Calculated results with some random noise added

wurtzite GaN, Be_Ga-F_i pair
functional: approximate HSE06
remark: Be_Ga–F_i can rearrange into a lower defect; F_i can rearrange into a lower defect
fixed-charge binding energy for Be_Ga(-1) + F_i(+1) → Be_Ga–F_i(0): 1.5 eV

theta-Al2O3, first-neighbour pair formed by N occupying one O site and one F atom in place of a host O atom
functional: approximate HSE06
energy gain upon F_O(+1) + N_O(-1) → F_O–N_O(0): 0.95 eV

bulk hexagonal BN, H_i-H_i complex
functional: approximate HSE06
neutral-state association energy: 3.51 eV

baddeleyite-type HfO2, 1NN complex of the Sn_Hf substitutional defect with an interstitial H atom
functional: approximate HSE06
binding energy (positive if they attract) (Fermi level at mid-gap): 0.23 eV

rutile GeO2, nearest-neighbour configuration of substitutional Sb on the Ge site and Sb at a site normally held by Ge
functional: approximate HSE06
binding energy for all-neutral constituents: -0.38 eV

silicon, Al_Si substitutional defect directly beside the Pt_Si substitutional defect
functional: approximate HSE06
association energy for Al_Si(-1) + Pt_Si(+2) → Al_Si–Pt_Si(+1): 0.79 eV

monoclinic ZrO2, Hf substituting for Zr paired with Nb replacing a Zr atom
functional: approximate HSE06
complex binding energy with E_F at the conduction band's bottom: 0.28 eV

wurtzite AlN, substitutional C on the N site as a nearest neighbour of the H_i defect
functional: approximate HSE06
binding energy for C_N(0) + H_i(+1) → C_N–H_i(+1): 0.63 eV

zinc-blende SiGe (space group F-43m), Ga atom occupying a Si site beside C replacing a Si atom, an ordered alloy
functional: approximate HSE06
remark: C_Si–Ga_Si(-1) can rearrange into a lower defect; C_Si(0) can rearrange into a lower defect
binding energy at E_F = the conduction band's bottom: -0.08 eV

CuAu-I ordered InGaAs2 (space group P-4m2), nearest-neighbour configuration of a single As vacancy and the Si-on-Ga substitution, an ordered alloy
functional: approximate HSE06
binding energy associated with Si_Ga(+1) + v_As(+1) + e⁻ → Si_Ga–v_As(+1): -0.3 eV

Hf0.5Zr0.5O2 in hafnia's polar orthorhombic form, with Hf and Zr in alternate (001) planes, one N atom in place of a host O atom in the first coordination shell of Mg at a site normally held by Hf
functional: approximate HSE06
binding energy evaluated at mid-gap: -0.9 eV

4H-silicon carbide, Ga atom occupying a Si lattice site paired with a vanadium atom occupying a Si lattice site
functional: approximate HSE06
complex binding energy for Ga_Si (q = -1) + vanadium_Si (q = +1) -> (Ga_Si-vanadium_Si) (q = 0) (positive means attraction): 0.85 eV